These calculated values have been blurred a little, so none is exact.

For a system consisting of S_N in wurtzite aluminium nitride (P6₃mc, hexagonal), the approximate r²SCAN (+/0) defect level above the top of the valence band is 4.79 eV.
Within approximate HSE06+SOC, the CBO (In₀.₁₂₅Al₀.₈₇₅N − Al₀.₉₃₇₅Ga₀.₀₆₂₅N) for the AlₓGa₁₋ₓN (x = 0.9375)/InₓAl₁₋ₓN (x = 0.125) heterojunction, coherently strained to (0001)-oriented GaN comes to -0.42 eV.
In the case of a NbC(100) contact to ML HfS₂, the unrelaxed work of adhesion from approximate r2SCAN+rVV10 is about 0.80 J/m2.
In the approximate HSE06 description of a Ca_Hf-Ta_Hf pair in monoclinic hafnium(IV) oxide, the metastable (0/−) defect level below the bottom of the conduction band is about 5.2 eV.
The complex binding energy (neutral defects, positive if bound) for C on O's site next to Sr on Hf's site in monoclinic HfO2 (P21/c) (remark: the host may rearrange around Sr_Hf(0)), according to approximate HSE06, is about 4.6 eV.
What does approximate HSE06 give for the (+/0) defect level above the top of the valence band of a Nb_Zr-Fᵢ pair in monoclinic zirconium(IV) oxide (remark: Nb_Zr–F_i can rearrange into a lower defect)? about 0.8 eV.
With the approximate HSE06 functional, the interfacial segregation energy relative to bulk AlN for Cu as an interstitial at the interface of AlN on GaN(0001) (2.85×10¹⁴ per cm²) works out to about -0.6 eV.
The short answer is that the approximate HSE06 energy of transfer from bulk Si₀.₂₅Ge₀.₇₅ to bulk germanium for S_Ge or S_Si at the Ge/Si₀.₂₅Ge₀.₇₅(001) heterointerface (1.59×10¹⁴ per cm²) (remark: the alloy is an ordered stand-in) is about 0.1 eV.
The unrelaxed W_sep for crystalline Tl deposited on Al₂O₃ (remark: a learned potential made the glass), according to approximate r²SCAN, is 0.0 J/m2.
Within the approximate r²SCAN approximation, the strongest segregation energy for Cu-doped hcp-Co at 600 K takes the value -0.02 eV.
At the approximate HSE06 level, the interfacial segregation energy relative to bulk AlAs for Zn_Al or Zn_Ga at the AlAs/GaAs(001) interface (1.56×10¹⁴ per cm²) is about -0.2 eV.
What does approximate r²SCAN give for the binding energy between a solute atom and a vacancy (positive if favourable) of vacancy-assisted diffusion of substitutional zirconium on silver sites in cubic metallic silver (Fm3̄m, cubic, fcc)? -0.1 eV.
For vacancy-assisted diffusion of substitutional magnesium on molybdenum sites in cubic molybdenum (Im3̄m, cubic, bcc), the formation energy of a vacancy expected from approximate r²SCAN is 3.75 eV.
For vacancy-assisted diffusion of substitutional chromium on zirconium sites in cubic zirconium(III) nitride (Fm3̄m, cubic, rock-salt) (remark: The lowest form has the vacancy as far from the guest as the definition allows, so they may repel, and be kept together only by the definition), the approximate r²SCAN migration barrier for 3D percolation is 3.14 eV.
